At the ML-r²SCAN+U level, MgSc2IrO8 (space group Cmmm) shows a sunlight absorbed by an opaque piece of 66 %.

According to ML-r2SCAN, IrNi2Zn4 (space group I4/mmm) has a sunlight absorbed by an opaque piece of 38 %.